# Surrogate-model predictions for possibly hypothetical materials (not first-principles results)

- Ba3Tl4Zn3Ga2O15 [C2/c]: ML-r2SCAN average energy of the polar longitudinal-optic modes 42.8 meV
- NaInSi2O6 pyroxene: ML-r2SCAN average energy of the polar longitudinal-optic modes 65.8 meV
- rhombohedral Cu3FeBiO6 [R-3c, rhombohedral]: ML-r2SCAN average energy of the polar longitudinal-optic modes 49.9 meV
- monoclinic Zn2Si2As3P [C2, monoclinic]: ML-r2SCAN average energy of the polar longitudinal-optic modes 41.2 meV
- orthorhombic Ca2RaO3 [Fddd, orthorhombic]: ML-r2SCAN average energy of the polar longitudinal-optic modes 55.4 meV
- trigonal InTiSbO6 [P312, trigonal]: ML-r2SCAN average energy of the polar longitudinal-optic modes 73.2 meV
- orthorhombic Ca2ZrO4 [Imma, orthorhombic]: ML-r2SCAN average energy of the polar longitudinal-optic modes 70.6 meV
- rhombohedral Bi2Te2S [R3m, rhombohedral]: ML-r2SCAN+rVV10 and r2SCAN average energy of the polar longitudinal-optic modes 18.0 meV
- monoclinic Cs3K3Rb2Os4O12 [C2/m, monoclinic]: ML-r2SCAN average energy of the polar longitudinal-optic modes 22.6 meV
- tetragonal CaNi4O5 [I4/m, tetragonal]: ML-r2SCAN average energy of the polar longitudinal-optic modes 65.6 meV
- rhombohedral BeAl4Sb4O [R3m, rhombohedral]: ML-r2SCAN+rVV10 and r2SCAN average energy of the polar longitudinal-optic modes 48.1 meV
- monoclinic Rb4La3Ta2Ag3Ge3Te18 [P21/c, monoclinic]: ML-r2SCAN+rVV10 and r2SCAN average energy of the polar longitudinal-optic modes 13.3 meV